None of the values below was calculated or measured; each is a machine-learned estimate of what the named method would yield. Some random noise has been added.

The estimated HSE06 data give the interstitial binding energy (relative to the existing neutral cluster and a distant neutral interstitial, positive if bound) for an extra Co atom between lattice sites added to a monovacancy with one Ge substituted in its first shell in diamond cubic silicon (Fd3̄m) as 4.04 eV.
For the Na–Fe complex (Na(i)–Fe(i)) in rutile titanium dioxide, estimated HSE06 gives the binding energy of the complex for neutral defects (positive = bound) as 0.52 eV.
In this work, the work of separation (relaxed separated slabs minus the joined interface, per unit area, with the impurity on its preferred side) for Pd(001) bonded to ζ-Fe2N-type W2C(111) with 7.1 atoms/nm² of H in between (remark: this method has passed no lab check, and failed one on pairs that react) at the estimated r2SCAN+rVV10 level is 3.5 J m-2.
Using estimated r²SCAN, we find that the relaxed separation work (lower of the values for leaving the impurity on the film or on the substrate) for Fe2P-type Pd2Si(11-21) coated with Cr(110), with a sheet density of 1.2e15 C atoms per cm² at the boundary (remark: not checked against measurements) is 1.4 J m-2.
For the interstitial trapping energy (energy before capture minus energy after, neutral charge states throughout) of a single Zn interstitial trapped by a complex of one vacancy and three Al on adjoining lattice sites in diamond-cubic Ge, estimated HSE06 yields 2.71 eV.
According to estimated r²SCAN, the interface segregation energy (lowest-energy interface site minus semiconductor bulk site) for P substituting for Si in the interfacial region of EuSi2 (ThSi2 type)/Si(001) (remark: an idealized interface) equals -1.98 eV.
For the interfacial work of separation (both surfaces relaxed, impurity retained by the one that binds it more strongly) of a film of NiAl(110) on fluorite-type NiSi2(110) with Cr at a coverage of 0.50 ML at the interface (remark: not checked against measurements), estimated r²SCAN yields 2.3 J m-2.
Our estimated r2SCAN+rVV10 estimate of the interfacial work of separation (both surfaces relaxed, impurity retained by the one that binds it more strongly) for Y(0001) on α-MoB-type MoB(112) with 8.7 atoms of Cr per square nanometre trapped beneath the film (remark: this method has passed no lab check, and failed one on pairs that react) is about 3.78 J m-2.
We report the estimated HSE06 pair binding energy (neutral pair from neutral constituents, positive = bound) for a hafnium vacancy adjacent to tin on the hafnium site in monoclinic hafnium oxide as -0.3 eV.
If you need the interfacial work of separation for Co(0001) on sinoite-type Si2N2O(110) with an amount of Cl equivalent to 2/3 ML between them (remark: this method failed its lab check), estimated r2SCAN+rVV10 gives 1.1 J m-2.
For the Na–Ti complex (Naᵢ–Tiᵢ) in zinc-blende boron nitride, the binding energy (positive if they attract) (between neutral defects) expected from estimated HSE06 is about 3.42 eV.
With the estimated r²SCAN functional, the best-site segregation energy (interface minus semiconductor interior) for interstitial O at the interface of TaRh3 on Ge(110) (remark: an idealized interface) works out to about -1.1 eV.
For a single Zn atom replacing Si at the boundary between Si(110) and a film of MoNi3 (remark: an idealized interface), the dopant segregation energy (best interface site relative to the semiconductor interior, negative if the interface is preferred) at the estimated r²SCAN level of theory is -2.1 eV.
Density functional theory with estimated r²SCAN puts the solute segregation energy (energy with the dopant at its preferred interface site less that with it in the semiconductor) for the Zn_i defect at the buried interface of ZrGe-covered Si(001) (remark: an idealized interface) at -3.34 eV.
Applied to a single S atom replacing Si at the YPd3/Si(001) interface (remark: an idealized interface), estimated r²SCAN gives the interface segregation energy (referenced to the dopant inside the semiconductor, negative if the best interface site attracts it) as -2.12 eV.
